These calculated values have been blurred a little, so none is exact

approximate DFT-HSE06 run on monoclinic HfO2, Cu_i-S_O pair (remark: a level of S_O–Cu_i may be missing) finished: association energy for (S_O–Cu_i)^2+ formed from S_O^0 + Cu_i^2+ (energy released on pairing) = 0.46 eV